Predictions of a model fitted to DFT for real and hypothetical materials (not simulated directly)

- Au4Ge3LaPd2Y2 [Cm]: ML-r²SCAN cohesive energy 4.60 eV/atom
- Cs3La2CeY6Te12S3 [R-3m]: ML-r2SCAN+rVV10 cohesive energy 4.84 eV/atom
- Ni19Tl5 [P4_2/m]: ML-r²SCAN cohesive energy 3.97 eV/atom
- BaCo3Nb6Pt31Zn6 [Fm-3m]: ML-r²SCAN cohesive energy 5.65 eV/atom